SiO$_{2}$(101) (P4$_{1}$2$_{1}$2) with a hexagonal Si$_{3}$N$_{4}$(0001) overlayer by ML-r2SCAN+rVV10 with HSE06 band edges -> valence band offset of Si$_{3}$N$_{4}$ with respect to SiO$_{2}$ 2.46 eV
SiO$_{2}$(001) (P4$_{1}$2$_{1}$2) with an AgGaSe$_{2}$(110) overlayer, fit 4 by ML-r2SCAN+rVV10 with HSE06 band edges -> valence band offset of AgGaSe$_{2}$ with respect to SiO$_{2}$ 3.26 eV
MgF$_{2}$(110) with an InSb(111)A overlayer by ML-r2SCAN+rVV10 with HSE06 band edges -> valence band offset of InSb with respect to MgF$_{2}$ 6.81 eV
HgCdTe$_{2}$(100) [zincblende (110)] with an AgCu$_{2}$PS$_{4}$(010) overlayer by ML-r2SCAN+rVV10 with HSE06 band edges -> valence band offset of AgCu$_{2}$PS$_{4}$ with respect to HgCdTe$_{2}$ -0.54 eV
BaO(100) with a PbF$_{2}$(111) overlayer by ML-r2SCAN+rVV10 with HSE06 band edges -> valence band offset of PbF$_{2}$ with respect to BaO -2.24 eV
P-4m2 InGaP2(100) [zincblende (110)] on Pnnm CaCl2(010) by ML-r2SCAN+rVV10 with HSE06 band edges -> valence band offset of InGaP$_{2}$ with respect to CaCl$_{2}$ 3.05 eV
rhombohedral Al$_{2}$O$_{3}$(01$\bar{1}$2) with a ZnO$_{2}$H$_{2}$(001) overlayer, fit 2 by ML-r2SCAN+rVV10 with HSE06 band edges -> valence band offset of ZnO$_{2}$H$_{2}$ with respect to Al$_{2}$O$_{3}$ -0.18 eV
Fm-3m SrF2(110) on P63mc CdSe(10-10) by ML-r2SCAN+rVV10 with HSE06 band edges -> valence band offset of SrF$_{2}$ with respect to CdSe -3.91 eV
CuInSe$_{2}$(101) with an AgGaSe$_{2}$(101) overlayer by ML-r2SCAN+rVV10 with HSE06 band edges -> valence band offset of AgGaSe$_{2}$ with respect to CuInSe$_{2}$ -0.31 eV
Pnma BaCO3(001) on Fm-3m KCl(100) by ML-r2SCAN+rVV10 with HSE06 band edges -> valence band offset of BaCO$_{3}$ with respect to KCl 0.89 eV
CdSnP$_{2}$(110) with a GaP(100) overlayer by ML-r2SCAN+rVV10 with HSE06 band edges -> valence band offset of GaP with respect to CdSnP$_{2}$ -0.12 eV
CaCO$_{3}$(0001) with a rhombohedral InSe(0001) overlayer by ML-r2SCAN+rVV10 with HSE06 band edges -> valence band offset of InSe with respect to CaCO$_{3}$ 1.51 eV
TiO$_{2}$(101) (I4$_{1}$/amd) with a BiOF(001) overlayer by ML-r2SCAN+rVV10 with HSE06 band edges -> valence band offset of BiOF with respect to TiO$_{2}$ -0.13 eV
YPtSb(110) with a CaZrO$_{3}$(001) overlayer by ML-r2SCAN+rVV10 with HSE06 band edges -> valence band offset of CaZrO$_{3}$ with respect to YPtSb -4.26 eV
KF(100) with a rhombohedral LaAlO$_{3}$(10$\bar{1}$4) overlayer by ML-r2SCAN+rVV10 with HSE06 band edges -> valence band offset of LaAlO$_{3}$ with respect to KF 2.70 eV
Bi$_{4}$Te$_{3}$(10$\bar{1}$4) with a hexagonal BN(0001) overlayer by ML-r2SCAN+rVV10 with HSE06 band edges -> valence band offset of BN with respect to Bi$_{4}$Te$_{3}$ -2.48 eV
CrCl$_{3}$(0001) with a SrTiO$_{3}$(100) overlayer by ML-r2SCAN+rVV10 with HSE06 band edges -> valence band offset of SrTiO$_{3}$ with respect to CrCl$_{3}$ 1.98 eV
Ga$_{2}$Te$_{5}$(100) with a Cs$_{2}$O(0001) overlayer, fit 2 by ML-r2SCAN+rVV10 with HSE06 band edges -> valence band offset of Cs$_{2}$O with respect to Ga$_{2}$Te$_{5}$ 0.62 eV
P-3m1 ZrSe2(0001) on Fm-3m Tl2PtCl6(111) by ML-r2SCAN+rVV10 with HSE06 band edges -> valence band offset of ZrSe$_{2}$ with respect to Tl$_{2}$PtCl$_{6}$ 1.41 eV
F-43m ZnS(110) on P21/c La2Si2O7(011), fit 2 by ML-r2SCAN+rVV10 with HSE06 band edges -> valence band offset of ZnS with respect to La$_{2}$Si$_{2}$O$_{7}$ 1.18 eV
R-3m NaRhO2(10-14) on Fm-3m NaBr(100) by ML-r2SCAN+rVV10 with HSE06 band edges -> valence band offset of NaRhO$_{2}$ with respect to NaBr 2.11 eV
F-43m CdSe(110) on Fm-3m Mg2Sn(110) by ML-r2SCAN+rVV10 with HSE06 band edges -> valence band offset of CdSe with respect to Mg$_{2}$Sn -1.88 eV
Bi$_{2}$O$_{2}$Te(101) with a cubic CdSe(100) overlayer by ML-r2SCAN+rVV10 with HSE06 band edges -> valence band offset of CdSe with respect to Bi$_{2}$O$_{2}$Te -0.60 eV
R-3m Ba3V2O8(0001) on P-3m1 MgAl2C2(0001) by ML-r2SCAN+rVV10 with HSE06 band edges -> valence band offset of Ba$_{3}$V$_{2}$O$_{8}$ with respect to MgAl$_{2}$C$_{2}$ -4.28 eV
cubic GaN(110) with a CsS(011) overlayer by ML-r2SCAN+rVV10 with HSE06 band edges -> valence band offset of CsS with respect to GaN 0.92 eV
SrMoO$_{4}$(001) with a GaS(0001) overlayer, fit 2 by ML-r2SCAN+rVV10 with HSE06 band edges -> valence band offset of GaS with respect to SrMoO$_{4}$ 2.11 eV
P63mc BeO(10-10) on P42/mmc PtS(100) by ML-r2SCAN+rVV10 with HSE06 band edges -> valence band offset of BeO with respect to PtS -3.49 eV
OsAl$_{2}$(001) with a hexagonal MoS$_{2}$(0001) overlayer by ML-r2SCAN+rVV10 with HSE06 band edges -> valence band offset of MoS$_{2}$ with respect to OsAl$_{2}$ -0.28 eV
InSe(0001) (P6$_{3}$/mmc) with a Sm$_{2}$O$_{2}$S(0001) overlayer by ML-r2SCAN+rVV10 with HSE06 band edges (remark: 4f levels left out) -> valence band offset of Sm$_{2}$O$_{2}$S with respect to InSe 0.01 eV
CuInSe$_{2}$(110) with a ZrS$_{3}$(001) overlayer by ML-r2SCAN+rVV10 with HSE06 band edges -> valence band offset of ZrS$_{3}$ with respect to CuInSe$_{2}$ -1.22 eV
PtS(110) with a BaAgSb(10$\bar{1}$2) overlayer by ML-r2SCAN+rVV10 with HSE06 band edges -> valence band offset of BaAgSb with respect to PtS 0.96 eV
Ba$_{3}$P$_{2}$O$_{8}$(01$\bar{1}$2) with a cubic CdSe(111)A overlayer by ML-r2SCAN+rVV10 with HSE06 band edges -> valence band offset of CdSe with respect to Ba$_{3}$P$_{2}$O$_{8}$ 2.28 eV